Crystal, Space group, Functional, Result
RaSnSe2, R-3m, ML-r2SCAN+rVV10, hole mass 0.59 m_e
Cs2GeTe3O12, R-3m, ML-r²SCAN, hole mass 3.3 m_e
LiIn3P2Se2, P-4m2, ML-r2SCAN+rVV10, hole mass 0.74 m_e
Pb2AmTaO6, P21/c, ML-r²SCAN, hole mass 5.8 m_e
Na2TlZnF8, P2, ML-r²SCAN, hole mass 13.4 m_e
C12H7Cl2NO6, Pc, ML-r²SCAN, hole mass 8.2 m_e
C14H6CrO6S, P-1, ML-r2SCAN+rVV10, hole mass 18.6 m_e
NaBaAlWO6, P4/nmm, ML-r²SCAN, hole mass 1.96 m_e
TlAgSeF6, P312, ML-r²SCAN, hole mass 7.5 m_e
CsSrVSe4, P21/m, "ML-HSE06 with spin-orbit coupling where it matters, averaged at 300 K, over all directions", mean hole mass in HSE06 1.01 mₑ
AgCd2ScO4, I-42m, ML-r2SCAN+rVV10, hole mass 2.62 m_e
SrLu2Sc2O7, P21, "ML-r2SCAN+rVV10, without spin-orbit coupling, averaged at 300 K, over all directions", mean hole mass 3.13 mₑ
LiTlHgZnS4, I-4, ML-r2SCAN+rVV10, hole mass 0.88 m_e
PbCo(PO4)2, C2/m, ML-r2SCAN+U, hole mass 2.43 m_e
LaTiNbO6, Pna21, ML-r²SCAN, hole mass 4.3 m_e
NaPaS3, R-3, ML-r2SCAN+rVV10, hole mass 2.61 m_e
As20H28Te4, P2, ML-r2SCAN+rVV10, hole mass 1.53 m_e
Sr5PbBr12, C2/m, ML-r2SCAN+rVV10, hole mass 3.6 m_e
Y5V2O12, P-1, ML-r2SCAN+U, hole mass 9.3 m_e
cesium antimony iodide, P-3m1, ML-r2SCAN+rVV10, hole mass 0.76 m_e
K2Pb3Br8, C2/m, ML-r2SCAN+rVV10, hole mass 3.4 m_e
La3Sm6AlSiO17, C2, ML-r²SCAN, hole mass 5.6 m_e
Ca2MgNb2O8, Cm, ML-r²SCAN, hole mass 4.2 m_e
Zn3CdSe4, I-42m, "ML-HSE06 with spin-orbit coupling where it matters, averaged at 300 K, over all directions", mean hole mass in HSE06 0.66 mₑ